Properties predicted by machine learning

Crystal; Space group; Theory; Remark; Result
GaSnF7; R-3; ML-r²SCAN+U; -; predicted energy band gap 4.93 eV
ErSi on F-terminated diamond(110); -; ML-r²SCAN with HSE06 band edges; "this method failed a lab check; 4f levels left out"; φ_Bn 0.72 eV